Estimates, from a fitted model

For each compound: ML-estimated band gap [eV]; ML-estimated energy of formation [eV/atom]; ML-estimated shear modulus [GPa]; ML-estimated dielectric constant; ML-estimated Young's modulus E [GPa]
Rb2SeI6: 1.3, -0.72, 5.8, 9.6, 15
calcium titanium hafnium oxide CaTi1.96Hf0.04O5: 3.3, -3.38, 68, 39.9, 180
Sr1.9Cd0.1V3HO9: 1.8, -2.69, 41.2, 14.2, 100
SrLa2Ti2.85Zr0.15O10: 3.4, -3.55, 75, 68, 190
Ba2YRu0.05Nb0.95O6: 2.7, -3.38, 82, 38.8, 210
CsPrGeSe4: 2.3, -1.35, 11.8, 11.4, 30
potassium zinc mercury selenide K2Zn0.8Hg0.2Se2: 2.8, -1.17, 10.5, 8.1, 28
Ge0.2Te0.11Pb0.8Se0.89: 0.39, -0.43, 19.2, 149, 50
Cs3Zn3Y3ZrTe11: 1.3, -1.24, 13.7, 12.9, 34
GeSe0.06S1.94: 3.3, -0.44, 13.8, 7.7, 34
HoGe6H5O8: 3.9, -1.38, 20.4, 9.2, 50
LiAlS2: 4.8, -1.50, 23.4, 6.7, 60
Tb2Ge0.1C0.9I2O11: 4.0, -1.80, 28.9, 10.7, 75
SrAgBrF: 3.2, -2.31, 19.8, 12.1, 51
LiInP2Te6: 1.1, -0.28, 12.1, 18.3, 30
lanthanum tantalum vanadium oxide LaTa0.01V0.99O4: 3.4, -3.19, 41.1, 13.3, 110
lithium platinum silver sulfide LiPt2AgS4: 1.1, -0.53, 22.1, 14.0, 57
Pb0.07Sn0.8Se0.2Te0.93: 0.30, -0.31, 18.3, 97, 49
B0.42Al1.58O3: 7.8, -3.30, 84, 6.6, 220
lanthanum cadmium zinc phosphide LaCd2.9Zn0.1P3: 0.78, -0.63, 31.7, 22.5, 80
K2In2SiS6: 3.3, -1.09, 12.2, 8.8, 31
Li0.96Ta0.04In2CuSe4: 1.5, -0.73, 17.8, 9.9, 46
erbium silver sulfide ErAgS2: 2.5, -1.52, 24.5, 14.6, 65
Cs3GaRe2Sn2S11: 1.6, -0.86, 13.7, 10.3, 35
GdCrCuS3: 1.2, -1.32, 41.4, 18.4, 100
La1.7Y0.3CdS4: 2.5, -1.97, 27.7, 18.1, 72
Mo0.3Ge0.7S2: 1.8, -0.52, 16.6, 9.6, 41
Cs2Nb2P2S11 (P21/m, no. 11): 2.2, -0.90, 10.3, 10.2, 26
Eu0.2Sr0.8GeO3: 3.6, -2.65, 43.4, 10.6, 110
sodium chromium bismuth oxide NaCr2BiO5: 1.7, -1.98, 75, 25.3, 180
Ag2CdGeSe3S: 1.7, -0.37, 14.7, 10.4, 40
thallium tin telluride Tl2SnTe3: 0.34, -0.29, 11.0, 35.6, 28